Surrogate-model predictions

P4/mmm FePt(001) on Pmc21 AlInN2(010) [wurtzite (10-10)] | ML-r²SCAN+rVV10 (remark: this method failed a lab check: work of separation) | interface separation energy 2.73 J/m2
hexagonal MgB₂ (10-10) on orthorhombic Nb₅B₆ (010) | ML-r²SCAN+rVV10 | interface separation energy 5.38 J/m2
R-3m CaGa2As2(10-14) on Fd-3m ZnAl2O4(111) | ML-r²SCAN+rVV10 | interface separation energy 2.05 J/m2
cubic LaMg (110) on CsCl-type TbZn (110) | ML-r²SCAN+rVV10 | interface separation energy 1.9 J/m2
Pnma PdGe(101) on I-4 Cu2ZnGeTe4(001) | ML-r²SCAN+rVV10 (remark: this method failed a lab check: work of separation) | interface separation energy 1.37 J/m2
orthorhombic As₂SO₆ (001) on trigonal SrMg₂As₂ (0001) | ML-r²SCAN+rVV10 | interface separation energy 0.65 J/m2
L12 CuAu₃ (100) on orthorhombic IrGe (001) | ML-r²SCAN+rVV10 | interface separation energy 2.71 J/m2
tetragonal CuAu (101) on orthorhombic ZrPtGe (001) | ML-r²SCAN+rVV10 | interface separation energy 2.76 J/m2
P63/mmc Tb(10-10) on Fd-3m HfMo2(100) | ML-r²SCAN+rVV10 | interface separation energy 3.78 J/m2
Pnma CaZrO3(010) on I4/mmm K2MgH4(001) | ML-r²SCAN+rVV10 | interface separation energy 1.39 J/m2
Cmcm TaB(111) on I4/mmm In(001) | ML-r²SCAN+rVV10 | interface separation energy 2.4 J/m2
P42/mnm TiO2(100) on Fm-3m CrN(100) | ML-r²SCAN+rVV10 | interface separation energy 1.67 J/m2
α-V₂C (110) on tetragonal AlInAs₂ (100) [zincblende (110)] | ML-r²SCAN+rVV10 (remark: this method failed a lab check: work of separation) | interface separation energy 3.3 J/m2
γ′-Cu₃Al (021) on tetragonal Hf₂Ge (211) | ML-r²SCAN+rVV10 | interface separation energy 3.27 J/m2
α-Pa (101) on marcasite-type CuSe₂ (001) | ML-r²SCAN+rVV10 | interface separation energy 4.32 J/m2
orthorhombic CsS (101) on SiO₂ (100) [I-42d] | ML-r²SCAN+rVV10 | interface separation energy 0.77 J/m2
D0a TaNi₃ (001) on hexagonal Be (0001) | ML-r²SCAN+rVV10 | interface separation energy 4.29 J/m2
orthorhombic Cu₃Sn (100) on cubic ScPt₃ (111) | ML-r²SCAN+rVV10 | interface separation energy 3.5 J/m2
rhombohedral MoB₂ (10-14) on cubic TiN (100) | ML-r²SCAN+rVV10 | interface separation energy 2.41 J/m2
fcc Cu (110) on C49 ZrSi₂ (001) | ML-r²SCAN+rVV10 | interface separation energy 2.98 J/m2
P63/mmc AuSn(10-10) on Cmcm YGe(001) | ML-r²SCAN+rVV10 | interface separation energy 1.75 J/m2
bcc W (100) on hexagonal La (0001) | ML-r²SCAN+rVV10 | interface separation energy 3.47 J/m2
C2/c ZnSiO3(110) on I4/mmm Sm2O2Te(103) | ML-r²SCAN+rVV10 | interface separation energy 1.1 J/m2
hexagonal Zr₅Ge₃ (0001) on hexagonal Ta₄AlC₃ (0001) | ML-r²SCAN+rVV10 | interface separation energy 4.04 J/m2
Fm-3m Pt(100) on P-6m2 ZrTe(11-20) | ML-r²SCAN+rVV10 | interface separation energy 3.55 J/m2
rhombohedral Sb (01-15) on cubic AuZn (100) | ML-r²SCAN+rVV10 | interface separation energy 1.18 J/m2
Pm-3m Ti3InN(100) on Fm-3m Li2S(111) | ML-r²SCAN+rVV10 (remark: this method failed a lab check: work of separation) | interface separation energy 0.56 J/m2
Heusler Co₂FeSi (111) on cubic ZrB₁₂ (111) | ML-r²SCAN+rVV10 | interface separation energy 5.49 J/m2
CsCl-type TmTl (110) on trigonal SrMg₂As₂ (0001) | ML-r²SCAN+rVV10 (remark: this method failed a lab check: work of separation) | interface separation energy 1.21 J/m2
hexagonal Ti₂GaC (0001) on fcc Cu (110) | ML-r²SCAN+rVV10 | interface separation energy 4.11 J/m2
Cmcm NiB(111) on P-31m CdAs2O6(10-11) | ML-r²SCAN+rVV10 (remark: this method failed a lab check: work of separation) | interface separation energy 1.29 J/m2
tetragonal ZrAl₃ (101) on TaN (11-20) [P-62m] | ML-r²SCAN+rVV10 | interface separation energy 2.74 J/m2